ML-r2SCAN+rVV10 predicts that CuPd(110) on Si-ended La2SiO5(010) (X1 oxyorthosilicate structure) (remark: this method failed a lab check) has a work of separation of 1.0 J m-2. ML-r2SCAN+rVV10 gives LaScO3(001) covered by Y(0001) (remark: this method failed a lab check) a work of separation of 1.9 J m-2. ML-r2SCAN+rVV10 predicts that WSi2(001) covered by Re(0001) (remark: this method failed a lab check) has a work of separation of 4.7 J m-2. ML-r2SCAN+rVV10 predicts that LaPO4(010) covered by Ag(111) (remark: this method failed a lab check) has a work of separation of 0.5 J m-2.